* Sr4SbNCl2 (P2/m): ML-r2SCAN+rVV10 distance to the next valence band 0.17 eV
* TiNi3O5 (Cm): ML-r2SCAN+U largest shear thickness coupling k2 2 %
* Rh2MgSe4 (Fd-3m): ML-DFT (r2SCAN) highest longitudinal phonon frequency at gamma 298 cm-1
* AlPd9Mn2 (P4/mmm): ML-DFT (r2SCAN) cohesive energy 4.4 eV/atom
* AlFeMnB6 (Imm2): ML-DFT (r2SCAN) net magnetic moment 0.00 μB per atom
* tungsten carbide (10-10) on a tin dioxide (100) substrate: ML-r2SCAN+rVV10 interface dipole -0.8 eV
* Zn2Ag2Ba3Sb4 (P-3m1): ML-r2SCAN+rVV10 interband ε2 (0.5 eV) 0.6
* RbKTeO3 (P-3): ML-DFT (r2SCAN) estimated least direct gap with spin-orbit coupling 4.1 eV
* Gd3OSF5 (P-1): ML-r2SCAN shifted to the HSE06 gap birefringence at long wavelengths 0.07
* Nb2Mn4O9 (Cc): ML-hybrid DFT (HSE06) estimated least direct gap 3.3 eV
* TiCr2 on BeTe(110): ML-r2SCAN with HSE06 band edges (remark: this method failed a lab check) hole barrier 0.9 eV
* Ni2Co2Ta2ZrSe14 (R3m): ML-DFT (r2SCAN) mean interband ε2 from 800 to 2500 nm 15